ML-HSE06 gives CsRb₂As₂PO₉ [P4̄3n] an ε(0) of 5.9.
ML-r²SCAN predicts that the (110) surface of Zn [C2/c] has a WF of 4.3 eV.